Machine-learning estimates, not calculations

Task: estimate the ML-HSE06 result for a single Au atom replacing Si and Cu at an interstitial site on neighbouring sites in diamond cubic Si (space group Fd-3m).
Answer: binding energy associated with Au_Si(0) + Cu_i(+1) → Au_Si–Cu_i(+1) 0.5 eV

Q: What does surrogate HSE06 give for an interstitial Cr atom as a nearest neighbour of an extra O atom between lattice sites in alpha-quartz SiO2 (space group P3221)?
A: The binding energy (positive if they attract) (between neutral defects) is 4.2 eV.

Q: What does ML-HSE06 give for Au on C's site next to interstitial F in 4H-SiC?
A: The reaction energy gain for Au_C(+1) + F_i(+1) → Au_C–F_i(+2) is 1.14 eV.

Task: estimate the estimated HSE06 result for a Fe atom occupying a Si site next to interstitial C in beta-Si3N4 (space group P63/m) (remark: shallow levels aren't counted).
Answer: ε(0/-1) above the valence band maximum 2.74 eV

Q: What does estimated HSE06 give for the nearest-neighbour pair of Zr on the Ga sublattice and a vacant P site in 3C-GaP?
A: The defect-pair binding energy for Zr_Ga(0) + v_P(-1) → Zr_Ga–v_P(-1) is 1.68 eV.

Task: estimate the estimated HSE06 result for the Cd_In-Zn_Ga complex in crystalline InGaZnO4, with Ga and Zn ordered in rows (remark: shallow levels aren't counted).
Answer: thermodynamic charge transition level (0/-1) from the valence band 0.64 eV

Q: What does surrogate HSE06 give for Mn atom at an interstitial site [0] in zinc-blende CdTe?
A: The energy barrier for diffusion (excluding formation) is 0.49 eV.

Task: estimate the ML-predicted r2SCAN result for interstitial Zr, q = +4 in CaF2 (space group Fm-3m) (fluorite-type).
Answer: activation energy for migration 2.91 eV

Task: estimate the ML-HSE06 result for In on W's site next to Sn on W's site in bulk 2H-WSe2.
Answer: binding energy for E_F pinned at mid-gap -0.39 eV

Q: What does estimated HSE06 give for a complex of Ba replacing a C atom and Si at a C site in diamond (C) (remark: shallow levels aren't counted)?
A: The ε(-1/-2) above the valence band maximum is 4.51 eV.

Task: estimate the surrogate HSE06 result for a hafnium atom occupying an aluminum site next to phosphorus on the oxygen site in α-Al2O3.
Answer: binding energy for E_F pinned at the valence band's top -1.5 eV

Q: What does ML-predicted HSE06 give for a nearest-neighbor pair of a La atom occupying an Y site and an Ag atom occupying an Y site in bixbyite Y2O3?
A: The binding energy of the neutral pair is 0.36 eV.

Q: What does estimated HSE06 give for a Ga atom occupying a Zr site next to an O_i interstitial in monoclinic ZrO2 (space group P21/c) (remark: shallow levels aren't counted)?
A: The 0/-1 ionization level above the VBM is 1.46 eV.

Task: estimate the ML-estimated r2SCAN result for interstitially diffusing Fe carrying total charge +1 in cuprite Cu2O.
Answer: migration barrier 0.45 eV

Task: estimate the ML-estimated HSE06 result for Lu substituting for In in the first coordination shell of Hf occupying one In site in bixbyite In2O3.
Answer: association energy for Hf_In(+1) + Lu_In(0) → Hf_In–Lu_In(+1) 0.06 eV

Task: estimate the ML-estimated r2SCAN result for migration of interstitial Ru in BN (space group F-43m) (zinc-blende, charge 0).
Answer: migration energy 1.4 eV

Task: estimate the surrogate HSE06 result for interstitial Co next to interstitial vanadium (V, which isn't a vacancy) in α-quartz GeO2 (space group P3121).
Answer: binding energy for Coᵢ⁺² + vanadiumᵢ⁺² -> (Coᵢ-vanadiumᵢ)⁺⁴ (isolated defects minus complex) -1.66 eV

Task: estimate the surrogate r2SCAN result for the +4 state of Ta atom at an interstitial site in GaN (space group P63mc) (wurtzite).
Answer: migration barrier 1.65 eV

Task: estimate the estimated HSE06 result for nitrogen at an oxygen site paired with a missing oxygen atom in ferroelectric orthorhombic HfO2.
Answer: binding energy (positive if they attract) (Fermi level at the host's own trapped hole's level) -1.16 eV

Q: What does ML-HSE06 give for a V_O vacancy beside La in place of one Hf atom in hafnon (HfSiO4) (remark: shallow levels aren't counted)?
A: The energy of the -2/-3 transition above the valence band top is 6.67 eV.

Q: What does surrogate HSE06 give for As on the O sublattice as a nearest neighbour of the N-on-O substitution in rutile SnO2?
A: The fixed-charge binding energy (q = -1) is 0.38 eV.

Task: estimate the ML-predicted HSE06 result for a complex of C on the B site and a Cr_i interstitial in zinc-blende BAs (remark: shallow levels aren't counted).
Answer: transition level for 0/-1 relative to the VBM 1.67 eV

Q: What does surrogate HSE06 give for Ga on Sc's site next to interstitial Cu in C-type Sc2O3 (remark: shallow levels aren't counted)?
A: The ε(+3/+2) referenced to the valence band edge is 0.55 eV.

Task: estimate the estimated HSE06 result for the N interstitial in the first coordination shell of the Na interstitial in anatase TiO2.
Answer: reaction energy gain for N_i(+1) + Na_i(+1) → N_i–Na_i(+2) 0.07 eV